Estimated by a model fitted to DFT

* RbNdSe2(0001) covered by TbTe(100): surrogate r2SCAN+rVV10 (remark: this method failed a lab check: work of separation) W_sep 0.3 J m-2
* AuSn(10-11) covered by Y2C(0001): surrogate r2SCAN+rVV10 W_sep 2.7 J m-2
* Ca3WO6(001) covered by BaMoO3(110): surrogate r2SCAN+rVV10 (remark: this method failed a lab check: work of separation) W_sep 1.7 J m-2
* BaCeO3(001) covered by Cu(110): surrogate r2SCAN+rVV10 (remark: this method failed a lab check: work of separation) W_sep 1.6 J m-2
* P63/mmc MgMoN2(0001) on I41/a CaMoO4(112): surrogate r2SCAN+rVV10 W_sep 1.5 J m-2
* NbB(111) covered by K(110): surrogate r2SCAN+rVV10 W_sep 1 J m-2
* P-6m2 TaN(10-10) on R-3m KLaTe2(01-12): surrogate r2SCAN+rVV10 (remark: this method failed a lab check: work of separation) W_sep 0.4 J m-2
* Im-3m Na(110) on P3221 SiO2(10-11): surrogate r2SCAN+rVV10 (remark: this method failed a lab check: work of separation) W_sep 2.4 J m-2
* Cmcm ZrSi2(010) on Pnma GeS(100): surrogate r2SCAN+rVV10 (remark: this method failed a lab check: work of separation) W_sep 2 J m-2
* P21/m Ir4Si5(001) on Pnma PdSi(011): surrogate r2SCAN+rVV10 W_sep 3.2 J m-2
* P212121 BaSiO3(001) on I4/mmm Cs2HgO2(001): surrogate r2SCAN+rVV10 W_sep 0.5 J m-2
* CuBS2(101) covered by BaS(100): surrogate r2SCAN+rVV10 W_sep 1 J m-2